Estimates, from a fitted model

# ML-estimated direct gap E_g^d [electron-volts]
Ba1.8Eu0.2H3Br | 2.11
Sn0.4Ca0.6S | 2.26
CrAsTe3 (R-3, rhombohedral) | 0.66
Hf0.93Ta0.07N0.5O1.5 | 3.42
Ag4TiS4 (F-43c, cubic) | 1.98
K2H2PtBr6 | 2.81
Sn2Sr3Ag2Se8 | 1.81
Ti0.9969Mn0.0101O2 | 3.74
AsCsO3 | 5.64
AgNa2(OH)3 | 3.65